The numbers that follow are not calculations or measurements: all are machine-learned estimates of what the specified method would give. Some random noise has been added.

The value we adopt for the ML-predicted r2SCAN meta-GGA dopant segregation energy of Sn on the Si sublattice at the IrSn2 (relaxed from COD 9009019)/silicon(110) interface (remark: an idealized interface) is about -0.9 eV.
For an interface between iridium monosilicide and silicon(110) containing Mg on a host lattice site (remark: an idealized interface), we find the ML-predicted r2SCAN meta-GGA segregation energy to be about -3.52 eV.
The short answer is that the ML-predicted r2SCAN meta-GGA interface segregation energy (lowest-energy interface site minus semiconductor bulk site) for interstitial Nb at an interface site in the alpha-FeSi2/SiGe(001) stack (remark: an idealized interface) is about -2.45 eV.
The ML-predicted r2SCAN meta-GGA prediction for the segregation energy (minimum dopant energy over interface sites minus its energy within the semiconductor) of a single vanadium interstitial at the interface of silicon(111) with an overlayer of LaIr5 (remark: an idealized interface) is -2.1 eV.
Using ML-predicted r2SCAN meta-GGA, we find that the interface segregation energy for substitutional Be on the Ge site at the interface between rhodium and germanium(001) (remark: an idealized interface) is about -0.7 eV.
In ML-predicted r2SCAN meta-GGA, the interfacial segregation energy associated with the Zn_i defect at the interface of YPt2 on silicon(110) (remark: an idealized interface) is -1.0 eV.
The ML-predicted r2SCAN meta-GGA prediction for the interface segregation energy (referenced to the dopant inside the semiconductor, negative if the best interface site attracts it) of an extra Sc atom between lattice sites at an interface site in the tantalum disilicide/germanium(111) stack (remark: an idealized interface) is about -2.1 eV.
Going by ML-predicted r2SCAN meta-GGA, the segregation energy for an interstitial Pd atom where zinc meets silicon(110) (remark: an idealized interface) should be -1.5 eV.
We consider the Hf interstitial located at the silicon(001)/amorphous In0.9P0.1O1.6 boundary (remark: an idealized interface; a learned potential made the glass), for which the ML-predicted r2SCAN meta-GGA interface segregation energy is about -6.87 eV.
If you need the segregation energy (minimum dopant energy over interface sites minus its energy within the semiconductor) for a single Ta interstitial placed at the amorphous terbium(III) oxide-on-silicon(001) interface (remark: an idealized interface; a learned potential made the glass), ML-predicted r2SCAN meta-GGA gives -5.2 eV.
We report the ML-predicted r2SCAN meta-GGA segregation energy per dopant atom for the Ni interstitial at the buried interface of amorphous Si0.6Ca0.4O1.16N0.29-covered SiGe(001) (remark: an idealized interface; a learned potential made the glass) as -0.1 eV.
Turning to substitutional Bi on the Si site at the interface between rhodium and silicon(001) (remark: an idealized interface), the ML-predicted r2SCAN meta-GGA energy of segregation (dopant at the optimal interface site minus dopant in the semiconductor) amounts to -0.88 eV.
Going by ML-predicted r2SCAN meta-GGA, the segregation energy (best interface site versus semiconductor bulk, negative values favour pile-up) for substitutional In on the Si site at an interface site in the amorphous Al0.6Ti0.4O1.7/silicon(001) stack (remark: an idealized interface; a learned potential made the glass) should be -0.1 eV.
Next is Sn on a host lattice site located at the SiGe3(001)/amorphous Ta0.8Zr0.2O2.4 boundary (remark: an idealized interface; a learned potential made the glass), where ML-predicted r2SCAN meta-GGA puts the solute segregation energy (energy with the dopant at its preferred interface site less that with it in the semiconductor) at -0.3 eV.
Going by ML-predicted r2SCAN meta-GGA, the energy of segregation (dopant at the optimal interface site minus dopant in the semiconductor) for a single Sb atom replacing Ge at the boundary between germanium(110) and a film of hafnium monosilicide (remark: an idealized interface) should be -1.2 eV.
Within ML-predicted r2SCAN meta-GGA, the interface segregation energy (lowest-energy interface site minus semiconductor bulk site) for the antimony/silicon(111) interface with a single H interstitial (remark: an idealized interface) comes to about -1.06 eV.
The entry for Te on a host lattice site placed at the copper dialuminide-on-silicon(001) interface (remark: an idealized interface) records the ML-predicted r2SCAN meta-GGA interfacial segregation energy (energy at the preferred interface site, taking the semiconductor interior as zero) as -2.4 eV.
Using ML-predicted r2SCAN meta-GGA, we find that the interfacial segregation energy (energy at the preferred interface site, taking the semiconductor interior as zero) for Sn on the Si sublattice sitting between the TiCu film and the silicon(001) surface (remark: an idealized interface) is -0.43 eV.
